Surrogate-model predictions

Within ML-estimated HSE06, an interstitial Fe atom with a vacancy on the O sublattice as its nearest neighbour in monoclinic HfO2 (remark: shallow levels aren't counted) is found to have a transition level above valence band (+1/0) of 4.03 eV.